- Y3NbC4 in R-3m: ML-DFT-r2SCAN plasma frequency 3.47 eV